Surrogate-model predictions

BaNbO3(111) on a NaBiO3(0001) substrate / ML-estimated r²SCAN+rVV10 (remark: this method failed a lab check: work of separation) / work per unit area to separate the interface into two free surfaces: 6.9 J/m2
YAg(110) on a Zr2Se(110) substrate / ML-estimated r²SCAN+rVV10 / work per unit area to separate the interface into two free surfaces: 2.2 J/m2
I4/mmm SnF4(001) on R-3m NaLuS2(0001) / ML-estimated r²SCAN+rVV10 / work per unit area to separate the interface into two free surfaces: 0.5 J/m2
Sr(10-11) on an AlAs(110) substrate / ML-estimated r²SCAN+rVV10 (remark: this method failed a lab check: work of separation) / work per unit area to separate the interface into two free surfaces: 1.3 J/m2
Al(100) on a PdSi(101) substrate / ML-estimated r²SCAN+rVV10 / work per unit area to separate the interface into two free surfaces: 2.3 J/m2
CuZn(110)/Ta3N5(110) interface / ML-estimated r²SCAN+rVV10 (remark: this method failed its lab check) / reversible work per unit area to separate the interface into two free surfaces: 1.2 J/m2
Pd(111) on NbN(110) (rock salt structure) / ML-estimated r²SCAN+rVV10 (remark: this method has passed no lab check, and failed one on pairs that react) / reversible work per unit area to separate the interface into two free surfaces: 3.9 J/m2
ZrB12(100) on a K3OI(100) substrate / ML-estimated r²SCAN+rVV10 (remark: this method failed a lab check: work of separation) / work per unit area to separate the interface into two free surfaces: 2.4 J/m2
Ti5Si4(101) on a Sn(100) substrate / ML-estimated r²SCAN+rVV10 / work per unit area to separate the interface into two free surfaces: 2.1 J/m2
TiSi(001) on a Rb2TeCl6(111) substrate / ML-estimated r²SCAN+rVV10 (remark: this method failed a lab check: work of separation) / work per unit area to separate the interface into two free surfaces: 0.9 J/m2
Pm-3m LaMg(110) on Fm-3m YP(100) / ML-estimated r²SCAN+rVV10 / work per unit area to separate the interface into two free surfaces: 1.4 J/m2
Rh(001)/HfSi(111) interface / ML-estimated r²SCAN+rVV10 (remark: this method has passed no lab check, and failed one on pairs that react) / reversible work per unit area to separate the interface into two free surfaces: 5.1 J/m2
V6Si5(010) on a GaF3(10-14) substrate / ML-estimated r²SCAN+rVV10 (remark: this method failed a lab check: work of separation) / work per unit area to separate the interface into two free surfaces: 1.9 J/m2
SrPd5(0001) on a Sr3P2O8(0001) substrate / ML-estimated r²SCAN+rVV10 (remark: this method failed a lab check: work of separation) / work per unit area to separate the interface into two free surfaces: 1.2 J/m2
ZrB12(111) on a ThTe(111) substrate / ML-estimated r²SCAN+rVV10 / work per unit area to separate the interface into two free surfaces: 4.1 J/m2
ErMg(100) on an AlSb(100) substrate / ML-estimated r²SCAN+rVV10 (remark: this method failed a lab check: work of separation) / work per unit area to separate the interface into two free surfaces: 2.4 J/m2
SrPd2(100) on a ZrW2(100) substrate / ML-estimated r²SCAN+rVV10 / work per unit area to separate the interface into two free surfaces: 4.2 J/m2
CaIn2P2(0001) on an YF3(101) substrate / ML-estimated r²SCAN+rVV10 / work per unit area to separate the interface into two free surfaces: 0.6 J/m2
tetragonal YSi2(001) on a PtGe2(110) substrate / ML-estimated r²SCAN+rVV10 / work per unit area to separate the interface into two free surfaces: 1.7 J/m2
P-6m2 WC(10-10) on P63/mmc AuSn(10-11) / ML-estimated r²SCAN+rVV10 / work per unit area to separate the interface into two free surfaces: 2.2 J/m2
I41/amd Mo2N(001) on P4/nmm BaHCl(101) / ML-estimated r²SCAN+rVV10 (remark: this method failed a lab check: work of separation) / work per unit area to separate the interface into two free surfaces: 1.1 J/m2
Cu(100) on a TiSi2(111) [Fddd] substrate / ML-estimated r²SCAN+rVV10 / work per unit area to separate the interface into two free surfaces: 2.9 J/m2
wurtzite CuI(10-10) on a BiF3(100) substrate / ML-estimated r²SCAN+rVV10 / work per unit area to separate the interface into two free surfaces: 0.4 J/m2
ZnSnSb2(101) on a TbNiSb(110) substrate / ML-estimated r²SCAN+rVV10 / work per unit area to separate the interface into two free surfaces: 1.4 J/m2